Task: estimate the ML-r2SCAN with HSE06 band edges result for Ti₂Pd₃ on top of Ge(001) (remark: this method failed a lab check).
Answer: electron barrier 0.54 eV

Task: estimate the ML-r2SCAN with HSE06 band edges result for CaAg on top of Ge(111) (remark: this method failed a lab check).
Answer: electron barrier 0.44 eV

Q: What does ML-r2SCAN with HSE06 band edges give for Zr3In on GaN(0001) (remark: this method failed a lab check)?
A: The electron barrier is 0.91 eV.

Q: What does ML-r2SCAN with HSE06 band edges give for Pd2B on Si(001), with segregated F (remark: this method failed a lab check)?
A: The electron barrier is 0.59 eV.